- melt-quenched amorphous La$_{0.59}$Si$_{0.41}$O$_{1.39}$N$_{0.21}$: ML-r²SCAN (remark: a learned potential made the glass) E$_{form}$ -3.2 eV/atom
- HfPd$_3$ on a Si(001) substrate: ML-r2SCAN with HSE06 band edges (remark: this method failed a lab check) Schottky barrier height for electrons 0.5 eV
- amorphous Te32As19Se49: ML-r²SCAN (remark: a learned potential made the glass) ε$_s$ 18
- Li$_2$MgBr$_4$ (Cmmm, no. 65), Er replacing Li, in the growth environment that most promotes this defect: ML-r2SCAN with HSE06 band edges (remark: further charges may be stable) defect formation energy with E$_F$ halfway between the VBM and CBM -1.1 eV
- CuPd(110) on Zr-ended CaZrO3(010) (orthorhombic perovskite structure): ML-r2SCAN+rVV10 with HSE06 band edges Schottky barrier height for electrons 2.7 eV
- YPt3B2 (P6/mmm): ML-r2SCAN, quasi-harmonic to first order direction-averaged linear expansion coefficient α$_L$(300 K) computed with the r2SCAN functional 11 ×10⁻⁶ K⁻¹
- Ta10Al3In3 (I-43m), (310) surface: ML-r²SCAN work function Φ 4.1 eV
- Ho$_5$HgS$_4$ (201) (C2/m, no. 12): ML-r²SCAN work function Φ 2.9 eV
- amorphous Na83Lu17 oxide: ML-r2SCAN+rVV10 (remark: a learned potential made the glass) density 4.1 g/cc
- VI$_2$ (2L): ML-r2SCAN+rVV10 (remark: this method failed a lab check) W$_{sep}$ 0.21 J m-2
- cubic aluminium nitride (110) (F$\bar{4}$3m, no. 216), from the bulk band edges: ML-HSE06 valence band maximum below the vacuum level 6.9 eV
- Fm-3m SrF2(111) on I-42d CuGaSe2(101), fit 2: ML-r2SCAN+rVV10 (remark: this method failed a lab check) ideal work of separation 0.3 J m-2
- FrRb$_2$Ag$_3$As$_2$ (R$\bar{3}$m, no. 166), O replacing As: ML-r2SCAN+rVV10 with HSE06 band edges (remark: further charges may be stable) transition level ε(+/0) measured from the VBM 1.2 eV
- Si$_3$As$_3$Rh$_2$ (Cmmm, no. 65): ML-r²SCAN estimated band gap 0.0 eV
- orthorhombic SrH$_2$(100) with a tetragonal CuGaS$_2$(101) overlayer: ML-r2SCAN+rVV10 (remark: this method failed a lab check) ideal work of separation 1.1 J m-2
- TaN(100)/ML BiOCl: ML-r2SCAN+rVV10 with HSE06 band edges (remark: this method failed a lab check) Schottky barrier height for electrons -0.6 eV
- LiAgThTe$_3$ (010) (Cmcm, no. 63), from the bulk band edges: ML-r2SCAN+rVV10 valence band maximum below the vacuum level 4.6 eV
- ordered GeSe$_{0.5}$S$_{0.5}$ (Pmc2$_1$, no. 26), F replacing Se: an ML model of the study of a defect (r2SCAN+rVV10, against HSE06's band edges) (remark: further charges may be stable) defect formation energy (DFE) with E$_F$ at the center of the band gap, under defect-favoring growth conditions 1.2 eV
- LiPbCl$_3$ (Pnma, no. 62): ML-r²SCAN bulk modulus 29 GPa
- amorphous Y49Zr44Al7 oxide: ML-r2SCAN+rVV10 (remark: a learned potential made the glass) E$_{form}$ -3.7 eV/atom
- pyrite-type iridium disulphide (511): ML-r²SCAN γ$_{surf}$ 0.8 J m-2
- crystalline Zr$_3$MoC$_4$ electrode on ZrO$_2$, with 2 O/nm² at the interface: ML-r²SCAN (remark: a learned potential made the glass; this method failed a lab check) effective workfunction Φ$_{eff}$ 3.6 eV
- monoclinic ZrTe$_3$(001) deposited on tetragonal InGaAs$_2$(001) [zincblende (100)]: ML-r2SCAN+rVV10 with HSE06 band edges (remark: this method failed a lab check) Schottky barrier height for electrons 0.7 eV
- K$_2$Ag$_2$SiS$_4$ (Fddd, no. 70): ML-r²SCAN static ε$_r$ 9